Estimated by a model fitted to DFT

{"compound": "monoclinic ZrO2", "system": "N on O's site next to Na on Zr's site", "method": "ML-estimated HSE06", "remark": "shallow levels aren't counted", "location of ε(+5/+4) above the valence band edge [eV]": 0.22}
{"compound": "3C-GaP", "system": "Ge-on-Ga substitution paired with C on the Ga sublattice at nearest-neighbour distance", "method": "surrogate HSE06", "binding energy (positive if they attract) (Fermi level at the valence band's top) [eV]": -0.27}
{"compound": "monoclinic HfO2", "system": "Ba_Hf-N_i pair", "method": "ML-HSE06", "remark": "shallow levels aren't counted", "(-3/-5) level measured from the valence band maximum [eV]": 4.17}
{"compound": "c-Si", "system": "silicon vacancy beside silver replacing a silicon atom", "method": "surrogate HSE06", "pair binding energy at total charge +1 [eV]": 3.01}
{"compound": "TaN", "system": "Br_Ta with a neighbouring V_Ta, WC-type", "method": "surrogate r2SCAN", "migration barrier [eV]": 3.42}
{"compound": "alpha-SnO", "space_group": "P4/nmm", "system": "complex of Sc substituting for Sn and Hf substituting for Sn at nearest-neighbour separation", "method": "estimated HSE06", "defect-pair binding energy for Hf_Sn(0) + Sc_Sn(+1) → Hf_Sn–Sc_Sn(+1) [eV]": 0.04}
{"compound": "zinc-blende BAs", "system": "Na interstitial and W on the B sublattice on neighbouring sites", "method": "ML-HSE06", "binding energy (attraction positive) for W_B(+2) + Na_i(+1) → W_B–Na_i(+3) [eV]": -0.6}
{"compound": "α-Al2O3", "system": "Li on the Al sublattice as a nearest neighbour of Y substituting for Al", "method": "ML-predicted HSE06", "charge-neutral pair binding energy [eV]": 0.74}